Rough figures, taken from calculations and perturbed at random

| Crystal | Space group | Case | Theory | Remark | Result |
|---|---|---|---|---|---|
| alpha-alumina | R$\bar{3}$c | complex of carbon on the oxygen site and carbon on the oxygen site (C$_\text{O}$–C$_\text{O}$) | approximate HSE06 | C_O–C_O(-4) may not be converged; a level of C_O–C_O may be missing | binding energy (positive if they attract) (C_O(-2) + C_O(-2) → C_O–C_O(-4)) -0.57 eV |
| m-hafnium oxide | - | complex of scandium on the hafnium site and lanthanum on the hafnium site (Sc$_\text{Hf}$–La$_\text{Hf}$) | approximate HSE06 | the host may rearrange around La_Hf–Sc_Hf(+1); a lower state of La_Hf–Sc_Hf(+1) may be missing; the host may rearrange around La_Hf–Sc_Hf(0) | transition level above valence band (+1/0) 0.7 eV |
| baddeleyite (zirconia) | - | complex of tantalum on the zirconium site and magnesium on the zirconium site (Ta$_\text{Zr}$–Mg$_\text{Zr}$) | approximate HSE06 | - | transition level above valence band (-1/-2) 4.96 eV |
| 4H-silicon carbide | - | complex of boron on the silicon site and boron on the carbon site (B$_\text{Si}$–B$_\text{C}$) | approximate HSE06 | - | transition level above valence band (0/-1) 1.25 eV |